ML-DFT (r2SCAN) predicts that SrAg(SO$_3$)$_2$ (space group #15) has a widest phonon gap of 237 cm-1.
ML-r²SCAN+rVV10 gives ordered Na$_{0.5}$Li$_{0.5}$PbCl$_3$ (space group #146) a distance to the next valence band of 0.153 eV.
ML-r²SCAN+rVV10 predicts that Fr2NpI5Cl (space group I4mm) has a hole mass (in the ab plane) of 1.89 m_e.
ML-r²SCAN+rVV10 gives I41/amd TiO2(112) on Fm-3m K2Te(111), fit 2 an interface dipole of 1.81 eV.